Surrogate-model predictions

Formula  System  Functional  Pairing energy (Hf_Al⁻ + Kᵢ⁻ → (Hf_Al-Kᵢ)²⁻, positive means attraction) [eV]
α-Al₂O₃  Hf atom occupying an Al lattice site complexed with interstitial K  ML-hybrid DFT (HSE06)  1.63